Estimated by a model fitted to DFT

Formula & Symmetry & System & Functional & Remark & Result \\
\hline
rock-salt TiN & - & K on the N site paired with a N vacancy & ML-estimated r2SCAN & - & rate-limiting migration barrier 3.57 eV \\
HfZrO4 & Pc & Se_O substitutional defect and the Mg-on-Zr substitution side by side, an ordered alloy & ML-predicted HSE06 & shallow levels aren't counted & transition level above valence band (0/-2) 2.4 eV \\
hexagonal GaN & - & nearest-neighbour configuration of Fe at an interstitial site and F occupying one N site & ML-estimated HSE06 & shallow levels aren't counted & +3/+2 thermodynamic level below the CBM 2.03 eV \\
crystalline InGaZnO4, with Ga and Zn ordered in rows & - & complex of Hf in place of one Zn atom and Sn on the In site & ML-HSE06 & - & binding energy (positive if they attract) (Hf_Zn(+2) + Sn_In(+1) → Hf_Zn–Sn_In(+3)) -0.5 eV \\
anatase TiO2 & I41/amd & N at an interstitial site directly beside the F-on-O substitution & ML-predicted HSE06 & - & reaction energy gain for F_O(+1) + N_i(+1) → F_O–N_i(+2) -0.01 eV \\
alpha-SnO & P4/nmm & silicon replacing an oxygen atom paired with silicon at an oxygen site & ML-predicted HSE06 & - & binding energy with the Fermi level at the conduction band's bottom 1.28 eV \\
β-Ga2O3 & - & Li_Ga-F_i complex & ML-HSE06 & shallow levels aren't counted & ε(-1/-2) above the valence band maximum 2.19 eV \\
zinc-blende ZnS & F-43m & Na_Zn-Sn_Zn pair & ML-HSE06 & - & charge-conserving binding energy for Na_Zn(-1) + Sn_Zn(+2) → Na_Zn–Sn_Zn(+1) 0.92 eV \\
rutile SnO2 & - & Cl_O-Zn_Sn complex & ML-predicted HSE06 & - & fixed-charge binding energy for Cl_O(+1) + Zn_Sn(-2) → Cl_O–Zn_Sn(-1) 1.87 eV \\
GaAs & - & Hf_i in charge state +4, zinc-blende & ML-estimated r2SCAN & - & long-range migration barrier 2.08 eV \\
monoclinic HfO2 & P21/c & nearest-neighbor pair of a nickel interstitial and a Si_Hf substitution & ML-estimated HSE06 & shallow levels aren't counted & (0/-1) level measured from the valence band maximum 4.76 eV \\
HfSiO4 & I41/amd & 0 state of the interstitial Cu atom, zircon-type & ML-predicted HSE06 & - & migration barrier 0.2 eV \\